# Properties predicted by machine learning for materials that may not exist

Within ML-r2SCAN+rVV10, Pd(111) [Fm-3m]/LaRu2(111) [Fd-3m] is found to have a contact potential difference Φ(Pd) − Φ(LaRu2) of 2.54 eV.

LaSe(100) [Fm-3m]/YB12(110) [Fm-3m] was studied in ML-r2SCAN+rVV10, where its contact potential difference Φ(LaSe) − Φ(YB12) equals -2.92 eV.

Within ML-r2SCAN+rVV10, NbAs(101) [I41md]/Fe(100) [Im-3m] is found to have a contact potential difference Φ(NbAs) − Φ(Fe) of 0.72 eV.

P-421c Pd4S(001) on P6/mmm HfB2(0001) was studied in ML-r2SCAN+rVV10, where its contact potential difference Φ(Pd4S) − Φ(HfB2) equals -0.08 eV.

Within ML-r2SCAN+rVV10, YSi2(10-10) [P6/mmm]/TiAl(110) [P4/mmm] is found to have a contact potential difference Φ(YSi2) − Φ(TiAl) of 0.49 eV.

Within ML-r2SCAN+rVV10, C2/m TiO(20-1) on P-6m2 MoP(10-11) is found to have a contact potential difference Φ(TiO) − Φ(MoP) of -1.63 eV.

Within ML-r2SCAN+rVV10, HfN(100) [Fm-3m]/Ti5Al2C3(0001) [R-3m], fit 2 is found to have a contact potential difference Φ(HfN) − Φ(Ti5Al2C3) of -2.59 eV.

Within ML-r2SCAN+rVV10, TaMoN(001) [P4/nmm]/Ru(0001) [P63/mmc] is found to have a contact potential difference Φ(TaMoN) − Φ(Ru) of -2.45 eV.